Surrogate-model predictions

formula  functional  remark  work of separation (WoS) [J/m2]
Ta3B2(110) (P4/mbm)/Bi(0001) (R-3m)  surrogate r2SCAN+rVV10  -  2.1
CoPt(001) (P4/mmm)/BaSrTi2O6(110) (I4mm) [perovskite (100)]  surrogate r2SCAN+rVV10  this method failed a lab check: work of separation  1.9
MnGa(001) (P4/mmm)/Co(0001) (P6_3/mmc)  surrogate r2SCAN+rVV10  -  4.6
TaSi2(10-10) (P6_422)/HgCdTe2(001) (P-4m2) [zincblende (100)]  surrogate r2SCAN+rVV10  this method failed a lab check: work of separation  1.4
VNi3(001) (I4/mmm)/SnTe(100) (Fm-3m)  surrogate r2SCAN+rVV10  this method failed a lab check: work of separation  2.4
R-3m HgIn(01-12) on P4/mbm Hf3Si2(100)  surrogate r2SCAN+rVV10  -  2.3
ZrIr3(100) (Pm-3m)/Cs(100) (Im-3m)  surrogate r2SCAN+rVV10  -  1.6
AlNbO4(20-1) (C2/m)/ZrO2(110) (P2_1/c)  surrogate r2SCAN+rVV10  -  1.3
CuGaSe2(110) (I-42d)/LaAlO3(10-14) (R-3c)  surrogate r2SCAN+rVV10  -  0.9
GaF3(01-12) (R-3c)/CaMgC2O6(10-14) (R-3)  surrogate r2SCAN+rVV10  -  0.7
NaTmS2(10-14) (R-3m)/CoAl2O4(100) (Fd-3m)  surrogate r2SCAN+rVV10  -  1.5
Ti5Se4(100) (I4/m)/CsH(100) (Fm-3m)  surrogate r2SCAN+rVV10  this method failed a lab check: work of separation  0.5
Pbcn FeAl3Si2(100) on R-3 Ba2BiSbO6(01-12)  surrogate r2SCAN+rVV10  this method failed a lab check: work of separation  1.2
C2/m CoGe(001) on F-43m SiC(111)B  surrogate r2SCAN+rVV10  this method failed a lab check: work of separation  3.6
TaGe2(0001) (P6_222)/SrIn2P2(0001) (P6_3/mmc)  surrogate r2SCAN+rVV10  this method failed a lab check: work of separation  2
Mo3Te4(01-12) (R-3)/YAg(110) (Pm-3m)  surrogate r2SCAN+rVV10  -  1.5
Fm-3m BaS(100) on Pnma BeAl2O4(010)  surrogate r2SCAN+rVV10  -  1.3
Fd-3m SrPd2(110) on R3m BaTiO3(11-20)  surrogate r2SCAN+rVV10  this method failed a lab check: work of separation  1.3
BaMoO3(111) (Pm-3m)/NdPt2(111) (Fd-3m)  surrogate r2SCAN+rVV10  -  4.1
ScSb(100) (Fm-3m)/AlNbO4(001) (C2/m)  surrogate r2SCAN+rVV10  this method failed a lab check: work of separation  0.5
CoSi2(110) (Fm-3m)/NdGa2(0001) (P6/mmm)  surrogate r2SCAN+rVV10  -  3.1
SrHg(100) (Pm-3m)/InN(10-10) (P6_3mc)  surrogate r2SCAN+rVV10  this method failed a lab check: work of separation  1.9
Mg(10-11) (P6_3/mmc)/Ir(100) (Fm-3m)  surrogate r2SCAN+rVV10  -  4.4
Im-3m Mo(110) on P63/mmc TlInS2(10-12)  surrogate r2SCAN+rVV10  this method failed a lab check: work of separation  2.2